A fitted model's guesses (not simulated directly):

Crystal & Symmetry & Functional & Ionic part of the relative permittivity \\
\hline
CrHfTaS$_{6}$ & P4$_{2}$nm & ML-r2SCAN+U and HSE06 & 20.9 \\